ML-r2SCAN predicts that the (10-17) rhombohedral Al2Ba3C2O2 surface in R-3m has an ionization potential of 2.0 eV. ML-r2SCAN+U predicts that the (201) monoclinic AlLiMg3O5 surface in Cm has an ionization potential of 5.4 eV. ML-r2SCAN+rVV10 predicts that the (012) orthorhombic InS3Y surface in Pmn21 has an ionization potential of 6.4 eV. ML-r2SCAN+rVV10 predicts that the (010) triclinic C10H12N2O surface in P-1 has an ionization potential of 5.0 eV. ML-r2SCAN+rVV10 predicts that the (110) tetragonal Au2MgS4Sn surface in P-4 has an ionization potential of 6.2 eV. ML-r2SCAN+rVV10 predicts that the (010) monoclinic As3Cd2Sr2 surface in C2/m has an ionization potential of 3.7 eV. ML-r2SCAN gives the (001) orthorhombic K3S2SbTe2 surface in Pnma an ionization potential of 4.7 eV. ML-r2SCAN+rVV10 gives the (110) monoclinic O3SiZn surface in C2/c an ionization potential of 7.6 eV. ML-r2SCAN+U predicts that the (110) tetragonal AlO6SbZr surface in P42nm has an ionization potential of 7.7 eV. ML-r2SCAN+U predicts that the (010) surface of SrSn(PO4)2 in Fmm2 has an ionization potential of 7.6 eV. ML-r2SCAN+rVV10 predicts that the (110) surface of Na4CuAgSb2 in I-42d has an ionization potential of 3.0 eV. ML-r2SCAN predicts that the (013) orthorhombic CuGaSTe surface in I212121 has an ionization potential of 5.2 eV. ML-r2SCAN gives the (10-1) monoclinic Cl5CrSn surface in P21 an ionization potential of 7.0 eV. ML-r2SCAN predicts that the (010) monoclinic AgNb3O12Sr4 surface in P21/c has an ionization potential of 5.0 eV. ML-r2SCAN gives the (100) orthorhombic HfNd2S5 surface in Pnma (remark: 4f levels left out) an ionization potential of 5.7 eV. ML-r2SCAN gives the (103) tetragonal AgAlSe4Zn2 surface in I-42m an ionization potential of 5.8 eV.